ML-r²SCAN+rVV10 and r²SCAN predicts that KHoO₂ [P6₃/mmc, hexagonal] has a mean longitudinal polar phonon of 60.2 meV.

ML-r²SCAN predicts that Pb₂OF₂ [P4₂/nmc, tetragonal] has a mean longitudinal polar phonon of 39.6 meV.

ML-r²SCAN gives KTm3(SO4)2(OH)6 [R-3m] a mean longitudinal polar phonon of 54.3 meV.

ML-r²SCAN predicts that Sr₄Ga₆O₁₂S [I-43m, cubic] has a mean longitudinal polar phonon of 36.6 meV.

ML-r²SCAN gives AlP₃O₉ [P2₁/m, monoclinic] a mean longitudinal polar phonon of 95.9 meV.

ML-r²SCAN predicts that beta-NaFeO2-type LiGaS₂ has a mean longitudinal polar phonon of 47.8 meV.

ML-r²SCAN predicts that Ba₂CaZr₆O₆N₆ [R-3, rhombohedral] has a mean longitudinal polar phonon of 67.7 meV.

ML-r²SCAN predicts that Mo₃AsO₇ [P-1, triclinic] has a mean longitudinal polar phonon of 63.7 meV.

ML-r²SCAN gives BaCu₂SiS₄ [I222, orthorhombic] a mean longitudinal polar phonon of 23.8 meV.

ML-r²SCAN predicts that Ca₃MgTaNb₄V₃O₂₄ [P-1, triclinic] has a mean longitudinal polar phonon of 70.0 meV.

ML-r²SCAN predicts that ZrGe2O6 [P42/mnm] has a mean longitudinal polar phonon of 81.6 meV.

ML-r²SCAN+rVV10 and r²SCAN gives HfZr₂Ag₆O₉ [P31m, trigonal] a mean longitudinal polar phonon of 51.9 meV.

ML-r²SCAN predicts that Y₂AgF₇ [R-3m, rhombohedral] has a mean longitudinal polar phonon of 46.1 meV.

ML-r²SCAN+rVV10 and r²SCAN gives HgGeBPSe6 [Pc] a mean longitudinal polar phonon of 15.8 meV.

ML-r²SCAN predicts that CsNa₂BO₃ [Pmmn, orthorhombic] has a mean longitudinal polar phonon of 43.4 meV.

ML-r²SCAN gives Na₅AsO₄Cl₂ [Amm2, orthorhombic] a mean longitudinal polar phonon of 37.2 meV.